Rough figures, taken from calculations and perturbed at random

Phosphorus at a carbon site paired with silicon in place of one carbon atom in cubic diamond (C) was studied in approximate HSE06, where its binding energy with the Fermi level at mid-gap equals -1.83 eV.
The C_O-N_O pair in monoclinic HfO2 was studied in approximate HSE06 (remark: a level of C_O–N_O may be missing), where its binding energy (positive if they attract) (C_O(+4) + N_O(-1) → C_O–N_O(+3)) equals 3.38 eV.
The Mg_Si-Ti_Si pair in 4H-SiC was studied in approximate HSE06, where its depth of the -1/-2 level below the CBM equals 1.71 eV.
C on O's site next to Hf on Al's site in α-Al2O3 was studied in approximate HSE06, where its (+1/0) level measured from the valence band maximum equals 3.1 eV.
Within approximate HSE06, an extra O atom between lattice sites as a nearest neighbour of W occupying one Hf site in Hf0.5Zr0.5O2 in hafnia's polar orthorhombic form, with Hf and Zr in alternate (001) planes is found to have a (0/-1) level measured from the valence band maximum of 3.77 eV.
Within approximate HSE06, the Ge-on-Si substitution as a nearest neighbour of one In atom in place of a host Si atom in silicon (remark: Ge_Si–In_Si(0) may not be converged) is found to have a binding energy (positive if they attract) (Ge_Si(0) + In_Si(0) → Ge_Si–In_Si(0)) of 0.12 eV.
Fluorine in place of one oxygen atom paired with a fluorine atom occupying an oxygen site in MgO [Fm-3m] was studied in approximate HSE06, where its binding energy (positive if they attract) (F_O(+1) + F_O(+1) + 2 e⁻ → F_O–F_O(0)) equals 0.67 eV.
Within approximate HSE06, the Si-on-Sc substitution adjacent to substitutional Mg on the Sc site in cubic Sc2O3 [Ia-3] is found to have a neutral complex dissociation energy of 5.12 eV.
Within approximate r2SCAN, migration of interstitial Al in ZnTe [F-43m] (zinc-blende, charge +1) is found to have a kinetic barrier to long-range diffusion (in all three dimensions) of 1.21 eV.
Within approximate HSE06, the Si_As-H_i complex in c-BAs is found to have a binding energy (positive if they attract) (Si_As(-1) + H_i(+1) → Si_As–H_i(0)) of 1.51 eV.
Carbon in place of one nitrogen atom beside beryllium on the aluminum site in w-AlN was studied in approximate HSE06, where its 0/-1 charge-state transition energy above the VBM equals 1.89 eV.
Within approximate HSE06, substitutional Mn on the Ga sublattice beside a Cd_Ga substitution in wurtzite GaN is found to have a transition level above valence band (-1/-2) of 2.74 eV.
Substitutional F on the O sublattice diffusing with a O vacancy carrying total charge +1 in monoclinic ZrO2 was studied in approximate HSE06, where its migration energy (within the (1 0 0) plane) equals 2.87 eV.
A complex of the Ge vacancy and an O interstitial in SiGe, ordered as zinc blende (the real alloy is random) was studied in approximate HSE06 (remark: v_Ge–O_i(-2) can rearrange into a lower defect; the host may rearrange around v_Ge–O_i(-2); v_Ge–O_i can rearrange into a lower defect; v_Ge(-2) can rearrange into a lower defect), where its reaction energy gain for v_Ge(-2) + O_i(0) → v_Ge–O_i(-2) equals 2.38 eV.
Sn on the In site beside Ge in place of one In atom in bixbyite In2O3 was studied in approximate HSE06, where its pair binding energy for a Fermi level at the conduction band's bottom equals -0.15 eV.
Within approximate HSE06, a vacancy of O next to a vacancy of O in sinoite (Si2N2O) is found to have a pair binding energy (v_O(0) + v_O(+2) → v_O–v_O(+2)) of 0.13 eV.